# Approximate values from a learned model for known or invented materials

* rhombohedral ordered BaTe0.2S0.8 [R-3m, rhombohedral], (0001) surface, from the bulk band edges: ML-r²SCAN ionisation energy 5.2 eV
* triclinic CaP8 [P-1, triclinic], (010) surface, from the bulk band edges: ML-r²SCAN ionisation energy 4.7 eV